## Ag3Si on amorphous ZrO2
ML-r2SCAN meta-GGA results
remark: a learned potential made the glass; this method failed a lab check
effective work function: 4.07 eV

## ZrO2 with a crystalline Nb3Ru metal gate
ML-r2SCAN meta-GGA results
remark: a learned potential made the glass; this method failed a lab check
effective work function: 3.80 eV

## Co3Lu on amorphous HfO2 with 2 O/nm² between them
ML-r2SCAN meta-GGA results
remark: a learned potential made the glass; this method failed a lab check
effective work function: 3.77 eV

## SiO2 with a Tc3Zr metal gate
ML-r2SCAN meta-GGA results
remark: a learned potential made the glass; this method failed a lab check
effective work function: 3.92 eV